Y2BiO2(101)/Hf3Te2(001) interface by ML-r2SCAN+rVV10 → CPD -1.12 eV
MnSb(10-10)/SrTl(110) interface by ML-r2SCAN+rVV10 → CPD 1.55 eV
MoN(10-11)/TiN(100) interface by ML-r2SCAN+rVV10 → CPD 1.13 eV
ZrB2(10-11)/Ru(0001) interface by ML-r2SCAN+rVV10 → CPD -0.97 eV
PaIr3(100)/Cu(100) interface, lattice match 3 by ML-r2SCAN+rVV10 → CPD 0.60 eV
FeNi3(111)/SrTl(111) interface by ML-r2SCAN+rVV10 → CPD 1.59 eV
Pm-3m PrMg(110) on P63/mmc ZrNi3(10-11) by ML-r2SCAN+rVV10 → CPD -1.11 eV
Pt(111)/LiTl(100) interface by ML-r2SCAN+rVV10 → CPD 2.66 eV
Ta5N6(10-10)/Nb5N6(0001) interface by ML-r2SCAN+rVV10 → CPD 0.42 eV
Pm-3m CoAl(110) on Pm-3n Nb3Sn(110) by ML-r2SCAN+rVV10 → CPD 1.19 eV
TaN(10-10) [P-6m2]/ThSe(100) interface by ML-r2SCAN+rVV10 → CPD 2.82 eV
P213 CoSi(110) on Fddd TiSi2(010) by ML-r2SCAN+rVV10 → CPD 0.66 eV
Ni3Ge(100)/MnGa(001) interface by ML-r2SCAN+rVV10 → CPD 0.96 eV
Im-3m Na(100) on R-3m PtTe(0001) by ML-r2SCAN+rVV10 → CPD -2.12 eV
R-3m Bi(0001) on I4/mmm TiAl3(001) by ML-r2SCAN+rVV10 → CPD -0.21 eV
Ba3SnO(111)/PdCoO2(0001) interface by ML-r2SCAN+rVV10 → CPD -2.62 eV